## Ba42Li5In14Ag7N8 in P21/c
ML-HSE06 hybrid DFT results
estimated E_gap: 0.0 eV

## strontium bismuth tin oxide Sr12BiSn7O32 in No. 1
ML-G0W0 with spin-orbit coupling results
estimated E_gap: 2.4 eV

## CaSnBiSbS6 in No. 30
ML-DD-RSH-CAM with spin-orbit coupling results
estimated E_gap: 1.2 eV

## CaAgScF6 in P-31c
ML-HSE06 hybrid DFT results
estimated E_gap: 5.2 eV

## KMgUBr6 in P-31c
ML-HSE06 hybrid DFT results
estimated E_gap: 3.2 eV

## intermetallic MnAgTa2 in No. 6
ML-HSE06 hybrid DFT results
estimated E_gap: 0.0 eV

## HfZrSbO3 in P4/nmm
ML-HSE06 hybrid DFT results
estimated E_gap: 0.0 eV

## AlSiCN in Pca21
ML-HSE06 hybrid DFT results
estimated E_gap: 4.5 eV

## strontium copper nickel fluoride SrCuNi2F8 in No. 65
ML-HSE06 hybrid DFT results
estimated E_gap: 4.3 eV

## calcium lanthanum scandium oxide Ca3La4Sc8O21 in No. 62
ML-HSE06 hybrid DFT results
estimated E_gap: 5.3 eV

## intermetallic CsSn in No. 142
ML-HSE06 hybrid DFT results
estimated E_gap: 1.2 eV

## LaZn4Sb3Te3Se3 in No. 11
ML-HSE06 hybrid DFT results
estimated E_gap: 0.9 eV

## lanthanum iodide LaI3 in No. 148
ML-HSE06 hybrid DFT results
estimated E_gap: 3.8 eV

## CaBe8Ge9Mo3N18 in No. 147
ML-DD-RSH-CAM with spin-orbit coupling results
estimated E_gap: 1.3 eV

## thallium niobium oxide Tl3NbO4 in No. 31
ML-HSE06 hybrid DFT results
estimated E_gap: 3.1 eV

## strontium yttrium oxide Sr3Y4O9 in No. 146
ML-HSE06 hybrid DFT results
estimated E_gap: 5.1 eV

## CrBBr in No. 194
ML-HSE06 hybrid DFT results
estimated E_gap: 0.1 eV

## Cu3(PO4)2·H2O in No. 15
ML-HSE06 hybrid DFT results
estimated E_gap: 3.9 eV

## actinium silver magnesium oxide Ac4Ag3MgO12 in No. 229
ML-HSE06 hybrid DFT results
estimated E_gap: 0.0 eV

## Mg4Zn7CdF24 in P213
ML-HSE06 hybrid DFT results
estimated E_gap: 6.6 eV

## RbICl2 in No. 194
ML-HSE06+D3 results
estimated E_gap: 3.2 eV

## cerium thallium indium sulfide CeTl8In7S16 in No. 71
ML-HSE06 hybrid DFT results
estimated E_gap: 0.6 eV

## Ba2Cr2As5Ir2W9 in No. 119
ML-HSE06 hybrid DFT results
estimated E_gap: 0.0 eV

## MnC7O16 in Pm-3n
ML-HSE06 hybrid DFT results
estimated E_gap: 5.3 eV